These calculated values have been blurred a little, so none is exact.

The binding energy (positive if they attract) (Fermi level at the host's own trapped hole's level) for the (Ca_Hf–N_O) defect complex in monoclinic HfO₂ (remark: the host may rearrange around Ca_Hf–N_O(+5); Ca_Hf–N_O(+5) may not be converged; the host may rearrange around Ca_Hf(0); the host may rearrange around N_O(+6); N_O(+6) may not be converged), according to approximate DFT-HSE06, is 1.3 eV.
Within the approximate DFT-HSE06 approximation, the transition level above valence band (0/-2) for the (Al_Hf–In_Hf) defect complex in monoclinic HfO₂ (remark: the host may rearrange around Al_Hf–In_Hf(0)) takes the value about 1.5 eV.
Approximate HSE06 with spin–orbit coupling | the GaN/InGaN (12.5% In) interface, (0001) orientation, at the in-plane lattice constant of GaN | electron barrier from the first layer into the second | 0.0 eV
Approximate r²SCAN with HSE06 band edges predicts the electron barrier for an In/In₂AsP(001) Schottky contact (remark: this method failed a lab check: a barrier's change between two contacts on one III–V crystal; this method failed a lab check: a barrier's change between two nitrides or other such compounds on Si or Ge) to be about -0.20 eV.
The approximate DFT-HSE06 segregation energy (from the interior of InP) for the Fe-for-Ga or Fe-for-In substitution at the heterointerface of In₀.₅Ga₀.₅As on (001)-oriented InP (1.43 x 10^14 cm^-2) is -0.01 eV.
In the case of a bilayer with Sb₂Te₂Se on top of InSe, the electron barrier from the lower sheet into the upper from approximate r²SCAN+rVV10 with HSE06 band edges is about 0.0 eV.
Turning to the point defect Zn_Y in cubic Y₂O₃ (Ia3̄) (remark: some electrons of Zn_Y(-3) may be the host's own), the approximate DFT-HSE06 metastable transition level above valence band (-2/-3) amounts to about 5.71 eV.
Next is the Al-for-Ga or Al-for-In substitution at the heterointerface of In₀.₂₅Ga₀.₇₅As on (001)-oriented GaAs (0.78 x 10^14 cm^-2), where approximate DFT-r2SCAN puts the shift of the band offsets (In0.25Ga0.75As less GaAs) at about -0.03 eV.
Note that the approximate r²SCAN+rVV10 with HSE06 band edges electron barrier from the lower sheet into the upper for a bilayer with ZrSe₂ on top of Mo₀.₇₅W₀.₂₅S₂ is -1.0 eV.
